Surrogate-model predictions

| Crystal | Method | Remark | Result |
|---|---|---|---|
| ZrTe (11-20)/Ca2GeO4 (100) stack | surrogate r²SCAN+rVV10 | this method failed a lab check: work of separation | separation work 0.89 J/m2 |
| NdPt2 (100)/LiZn (111) stack | surrogate r²SCAN+rVV10 | - | separation work 2.27 J/m2 |
| TiSe2 (0001)/PtAl (111) stack | surrogate r²SCAN+rVV10 | - | separation work 1.13 J/m2 |
| Pt (111)/sinoite-structured Si2N2O (010) interface | surrogate r²SCAN+rVV10 | this method failed its lab check | ideal work of separation (W_sep) 2.22 J/m2 |
| cubic CuI (100)/BiOCl (001) stack | surrogate r²SCAN+rVV10 | - | separation work 0.19 J/m2 |
| F-43m InAs(110) on P-3m1 MgAl2C2(0001) | surrogate r²SCAN+rVV10 | - | separation work 0.76 J/m2 |
| Cr3C2 (100)/ErMg (100) stack | surrogate r²SCAN+rVV10 | - | separation work 3.71 J/m2 |
| Pb(001) on MoB2(10−14) (rhombohedral MoB2 structure) | surrogate r²SCAN+rVV10 | this method has passed no lab check, and failed one on pairs that react | ideal work of separation (W_sep) 1.62 J/m2 |
| NiSb2 (010)/ZrSi2 (010) stack | surrogate r²SCAN+rVV10 | - | separation work 2.14 J/m2 |
| P63/mmc La(0001) on I4/mmm HfH2(101) | surrogate r²SCAN+rVV10 | - | separation work 1.92 J/m2 |
| PtIn2 (111)/NiTiO3 (0001) stack | surrogate r²SCAN+rVV10 | this method failed a lab check: work of separation | separation work 1.44 J/m2 |
| Pd3Te2 (110)/Pr2O2S (0001) stack | surrogate r²SCAN+rVV10 | this method failed a lab check: work of separation | separation work 0.79 J/m2 |